Within ML-r²SCAN+U and HSE06, PbMnF6 (lead manganese fluoride) (space group R-3) is found to have an electronic dielectric constant of 2.79.